CaFSnBiS3 is characterized by an ML-estimated room-temperature thermal conductivity of 1.0 W m⁻¹ K⁻¹.
Typical value at room temperature, ML-estimated thermal conductivity of PdBiSCl2: 0.77 W/mK